- alpha-La2WO6, F_O, growth conditions most conducive to defect formation: ML-r²SCAN with HSE06 band edges (remark: further charges may be stable) formation energy with Fermi level in mid gap -1.02 eV
- Ba4Ti3O10 [No. 42], Al_Ti, growth conditions most conducive to defect formation: ML-r²SCAN with HSE06 band edges (remark: further charges may be stable) formation energy with Fermi level in mid gap 0.25 eV
- Al3InGa6B2N12 [No. 160], Al_i, growth conditions most conducive to defect formation: ML-r²SCAN with HSE06 band edges (remark: further charges may be stable) formation energy with Fermi level in mid gap 3.74 eV
- LiNbF6 [No. 148], Zr_Nb, growth conditions most conducive to defect formation: ML-r²SCAN with HSE06 band edges (remark: further charges may be stable) formation energy with Fermi level in mid gap 0.11 eV
- Ba2Sc2Se5 [C2/c], Ba vacancy, in the growth that favours it most: ML-r²SCAN+rVV10 with HSE06 band edges (remark: further charges may be stable) formation energy with Fermi level in mid gap 0.39 eV
- BaZn2Si2O7 [Cmcm], Pd on O's site, in the growth that favours it most: ML-r²SCAN with HSE06 band edges (remark: further charges may be stable) formation energy with Fermi level in mid gap 2.67 eV
- Ba2Si3O8 [P21], interstitial P, in the growth that favours it most: ML-r²SCAN with HSE06 band edges (remark: further charges may be stable) formation energy with Fermi level in mid gap 3.69 eV
- CsSb(PO4)2 [P-3], V on Sb's site, in the growth that favours it most: ML-r²SCAN with HSE06 band edges (remark: further charges may be stable) formation energy with Fermi level in mid gap 0.73 eV